Output of a DFT surrogate for possibly hypothetical materials:

ML-r2SCAN + SOC predicts that BSiIO6 (P6322) has a valence spin splitting of 1.00 meV.
ML-r2SCAN + SOC predicts that the yttrium aluminum selenide YAlSe3 (#9) has a valence spin splitting of 4.56 meV.
ML-r2SCAN + SOC gives Bi3La3S10Se5Sn3 (#58) a valence spin splitting of 0.00 meV.
ML-r2SCAN + SOC gives Ca4As6O19 (I23) a valence spin splitting of 0.00 meV.
ML-r2SCAN + SOC predicts that F2O3SiSn2 (#60) has a valence spin splitting of 0.00 meV.
ML-r2SCAN + SOC gives AlHMgO3 (#2) a valence spin splitting of 0.00 meV.
ML-r2SCAN + SOC gives MgBeZnHgSe4 (Pmn21) a valence spin splitting of 0.00 meV.
ML-r2SCAN + SOC predicts that K3PO2S2 (P21/c) has a valence spin splitting of 0.00 meV.
ML-r2SCAN + SOC gives O7Se2Zn2 (#2) a valence spin splitting of 0.00 meV.
ML-r2SCAN + SOC gives BaCaAl2O5 (P21/c) a valence spin splitting of 0.00 meV.
ML-r2SCAN + SOC predicts that the lithium yttrium cerium selenide Li2YCeSe4 (#10) has a valence spin splitting of 0.00 meV.
ML-r2SCAN + SOC predicts that LaAs3O9 (P21/m) has a valence spin splitting of 0.00 meV.
ML-r2SCAN + SOC gives LaNdCI2O4 (P21/c) a valence spin splitting of 0.00 meV.
ML-r2SCAN + SOC predicts that CGa2N2Sr2 (#12) has a valence spin splitting of 0.00 meV.
ML-r2SCAN + SOC gives the calcium protactinium plutonium oxide Ca2PaPuO8 (#65) a valence spin splitting of 0.00 meV.
ML-r2SCAN + SOC predicts that H2ISr (#69) has a valence spin splitting of 0.00 meV.
ML-r2SCAN + SOC gives the strontium magnesium copper phosphide Sr3Mg2Cu2P4 (#164) a valence spin splitting of 0.00 meV.
ML-r2SCAN + SOC predicts that AlNO4Pb2Rb4S4 (#2) has a valence spin splitting of 0.00 meV.
ML-r2SCAN + SOC gives potassium diselenide (#189) a valence spin splitting of 0.00 meV.
ML-r2SCAN + SOC predicts that Li4O6SiZn (#5) has a valence spin splitting of 0.24 meV.
ML-r2SCAN + SOC gives InNaO7P2 (#4) a valence spin splitting of 0.07 meV.
ML-r2SCAN + SOC gives Fr2Pb2ICl5 (Amm2) a valence spin splitting of 21.86 meV.
ML-r2SCAN + SOC gives the potassium aluminum oxide K3AlO3 (#14) a valence spin splitting of 0.00 meV.
ML-r2SCAN + SOC gives BCsGeO3 (#198) a valence spin splitting of 5.92 meV.
ML-r2SCAN + SOC gives the lutetium tin oxide Lu2SnO4 (#19) a valence spin splitting of 0.95 meV.
ML-r2SCAN + SOC predicts that HfW3O8 (P3m1) has a valence spin splitting of 13.76 meV.
ML-r2SCAN + SOC predicts that the mercury scandium sulfide HgSc2S4 (#62) has a valence spin splitting of 0.00 meV.
ML-r2SCAN + SOC gives KLu(C2O4)2·4H2O (#88) a valence spin splitting of 0.00 meV.
ML-r2SCAN + SOC gives Ba2Hf4P2N4O9 (Pbcn) a valence spin splitting of 0.00 meV.
ML-r2SCAN + SOC predicts that Sn2Al2O5 (P1) has a valence spin splitting of 1.26 meV.
ML-r2SCAN + SOC predicts that germanium monosulfide (#156) has a valence spin splitting of 6.20 meV.
ML-r2SCAN + SOC predicts that Ag4Ge2K3S8Tl (#63) has a valence spin splitting of 0.00 meV.